| Crystal | Space group | Method | Predicted band gap [eV] |
|---|---|---|---|
| Zn9CaF20 | C2/m | ML-HSE06 | 6.31 |
| Ni2InAs | P21/c | ML-HSE06 | 0.00 |
| RbKLi4Se2S | P4/nmm | ML-HSEsol | 3.62 |
| CuZrTaO6 | P42nm | ML-HSE06 | 2.21 |
| Ca2InSe | Cmcm | ML-HSE06 | 0.00 |
| SrAgCu2F8 | I-4 | ML-HSE06 | 1.59 |
| C15H14INO | P21 | ML-HSE06 | 3.95 |
| Ba2LaAlO5 | P21 | ML-HSE06 | 5.26 |
| Ag2ZrS3 | Cc | ML-HSE06 | 1.78 |
| Li2PdCuH6 | R-3 | ML-HSE06 | 0.00 |
| Na4P2Se6 | P1 | ML-HSE06 | 2.80 |
| Sr7ScAu3S2F19 | P4/mmm | ML-HSE06 | 0.36 |
| Na3LiZr2Se6 | C2/m | ML-HSE06 | 2.02 |
| Sc3Co2Zn | P4/mmm | ML-HSE06 | 0.00 |
| TaIO5 | Pm | ML-HSE06 | 4.00 |
| Ca7PbNb8I48 | R3m | ML-HSE06 | 1.08 |
| Fr4CsTl2V3F15 | P42/nnm | ML-HSE06 | 1.25 |
| RaCuOF | P4/nmm | ML-HSE06 | 2.50 |
| Rb3In3SnO8 | R-3m | ML-G0W0 with spin-orbit coupling | 4.31 |
| ScAs3O6 | P21 | ML-HSE06 | 4.37 |
| Rb5Pb3I6Br6 | R3m | ML-HSE06 | 0.00 |
| ZnCoCl4 | Cmmm | ML-HSE06 | 4.06 |
| Mg20Si8Sn9Ge3P40 | Imm2 | ML-HSE06 | 1.73 |
| BaLa2F8 | C2/m | ML-G0W0 with spin-orbit coupling | 11.08 |